hexagonal Ba₆Hf₃Ga₇Cu₃ (No. 186), (112̄3) surface plane
functional: ML-r²SCAN
work function: 2.57 eV

monoclinic LuMnAl₃PbO₈ (No. 14)
functional: ML-HSE
predicted band gap: 3.63 eV

Cs3AgTe2 (P21/c)
functional: ML-r2SCAN+rVV10
energy of formation: -0.96 eV/atom

tetragonal Rh₅As₂ (No. 129)
functional: ML-r2SCAN, quasi-harmonic to first order
mean linear thermal expansion at 300 K by r2SCAN: 9.3 10⁻⁶/K